## BaGeAs2O8 (space group P-3)
ML-DFT-r2SCAN results
electron effective mass along the c axis: 0.54 m₀

## Cu3ZnO6H6Br2 (space group P-3m1)
ML-r2SCAN+rVV10 results
electron effective mass along the c axis: 19.8 m₀

## CdMg2S3 (space group I41/a)
ML-r2SCAN+rVV10 results
electron effective mass along the c axis: 0.29 m₀

## VZn4S5 (space group P1)
ML-DFT-r2SCAN results
electron effective mass along the c axis: 2.70 m₀

## ScCoF6 (space group R-3)
ML-DFT-r2SCAN results
electron effective mass along the c axis: 12.5 m₀

## Gd2Y4TeO12 (space group C2)
ML-DFT-r2SCAN results
electron effective mass along the c axis: 0.77 m₀

## Ni2O3 (nickel(III) oxide) (space group C2/m)
ML-r2SCAN+U results
electron effective mass along the c axis: 1.12 m₀

## AlLaBaO4 (space group P212121)
ML-DFT-r2SCAN results
electron effective mass along the c axis: 4.3 m₀

## Pt3HfO8 (space group Cmce)
ML-DFT-r2SCAN results
electron effective mass along the c axis: 1.10 m₀

## ordered Cd0.25Mg0.75O (space group C2221)
ML-DFT-r2SCAN results
electron effective mass along the c axis: 0.36 m₀

## BiPdK2 (space group Cmcm)
ML-r2SCAN+rVV10 results
electron effective mass along the c axis: 0.47 m₀

## Sr3CaSi2 (space group Ibam)
ML-DFT-r2SCAN results
electron effective mass along the c axis: 0.34 m₀

## TcSr4O6 (space group R-3c)
ML-DFT-r2SCAN results
electron effective mass along the c axis: 5.6 m₀

## CeCrPbO6 (space group P1)
ML-DFT-r2SCAN results
electron effective mass along the c axis: 13.6 m₀

## ScRb3Sb2 (space group Ibam)
ML-r2SCAN+rVV10 results
electron effective mass along the c axis: 0.64 m₀

## CsDySe2 (space group R-3m)
ML-DFT-r2SCAN results
electron effective mass along the c axis: 0.52 m₀

## C4H16CaCl2N8O4 (space group P21/c)
ML-r2SCAN+rVV10 results
electron effective mass along the c axis: 0.91 m₀

## Mo4Sr3NiO12 (space group P4/nmm)
ML-r2SCAN+U results
electron effective mass along the c axis: 7.1 m₀

## K4Na4La3ScTa4S20 (space group P4/nmm)
ML-DFT-r2SCAN results
electron effective mass along the c axis: 2.26 m₀

## PdInTlSe4 (space group Pmm2)
ML-r2SCAN+rVV10 results
electron effective mass along the c axis: 0.49 m₀

## Hf2Ra3O7 (space group I4/mmm)
ML-DFT-r2SCAN results
electron effective mass along the c axis: 1.64 m₀

## Sr2Ba4K3I3O18 (space group P-1)
ML-DFT-r2SCAN results
electron effective mass along the c axis: 0.72 m₀

## SrZn3O4 (space group Pmn21)
ML-DFT-r2SCAN results
electron effective mass along the c axis: 0.265 m₀

## Cd3CaBr2Cl2F4 (space group P4mm)
ML-r2SCAN+rVV10 results
electron effective mass along the c axis: 0.46 m₀

## NiGaF5 (space group Immm)
ML-r2SCAN+U results
electron effective mass along the c axis: 1.47 m₀

## Sr2YNbS6 (space group Cm)
ML-r2SCAN+rVV10 results
electron effective mass along the c axis: 0.60 m₀

## BaMg6O17Nb4 (space group R-3m)
ML-DFT-r2SCAN results
electron effective mass along the c axis: 5.6 m₀

## BiAgOSe (space group P4/nmm)
ML-r2SCAN+rVV10 results
electron effective mass along the c axis: 0.48 m₀

## Sm(CO3)Cl (space group Pnma)
ML-DFT-r2SCAN results
electron effective mass along the c axis: 3.8 m₀

## UMgNaS4 (space group Imma)
ML-DFT-r2SCAN results
electron effective mass along the c axis: 8.0 m₀

## KNaSO4 (space group P31c)
ML-DFT-r2SCAN results
electron effective mass along the c axis: 0.56 m₀

## MoVO5F (space group P31m)
ML-r2SCAN+U results
electron effective mass along the c axis: 4.7 m₀